Approximate values from a learned model for materials that may not exist (not first-principles results).

Compound  Symmetry  Functional  Magnitude of the conduction-band spin splitting [meV]
monoclinic SrTl$_{2}$Br$_{4}$  C2/m  ML-r²SCAN with spin–orbit coupling  0.0
C3Br4N3O2  P2  ML-r²SCAN with spin–orbit coupling  0.3
monoclinic Ca$_{7}$Ra$_{6}$H$_{26}$  C2/m  ML-r²SCAN with spin–orbit coupling  0.0
triclinic TcTe$_{7}$S$_{4}$O$_{27}$Cl  P1  ML-r²SCAN with spin–orbit coupling  5.0
cubic AlNaCs$_{2}$H$_{6}$  Fm$\bar{3}$m  ML-r²SCAN with spin–orbit coupling  0.0
cubic Be$_{3}$HgS$_{4}$  P$\bar{4}$3m  ML-r²SCAN with spin–orbit coupling  0.0
Y2O2S  I4/mmm  ML-r²SCAN with spin–orbit coupling  0.0
orthorhombic C$_{10}$H$_{10}$VCl$_{5}$N$_{2}$  Ibam  ML-r²SCAN with spin–orbit coupling  0.0
SrY4Si3O13  P63  ML-r²SCAN with spin–orbit coupling  0.1
trigonal MoSnO$_{2}$S$_{2}$  P3m1  ML-r²SCAN with spin–orbit coupling  0.4
monoclinic InMnCsBr$_{2}$Cl$_{2}$  P2$_{1}$/m  ML-r²SCAN with spin–orbit coupling  0.0
rhombohedral AlInRb$_{2}$F$_{6}$  R$\bar{3}$  ML-r²SCAN with spin–orbit coupling  0.0
hexagonal GaInCa$_{3}$BaO$_{7}$  P6$_{3}$mc  ML-r²SCAN with spin–orbit coupling  0.0
Na3GdAtBr6Cl  Pc  ML-r²SCAN with spin–orbit coupling  4.5
triclinic Si$_{13}$H$_{13}$N$_{3}$O$_{2}$S  P$\bar{1}$  ML-r²SCAN with spin–orbit coupling  0.0
triclinic Sr$_{12}$H$_{14}$N$_{2}$O$_{2}$Se$_{2}$  P$\bar{1}$  ML-r²SCAN with spin–orbit coupling  0.0